Within ML-DFT-r2SCAN, V6PdBi (space group Pm-3) is found to have an interband ε2 (2 eV) of 31.3.
La6Ca2ON (space group Fmmm) was studied in ML-r2SCAN+rVV10, where its interband ε2 (2 eV) equals 12.4.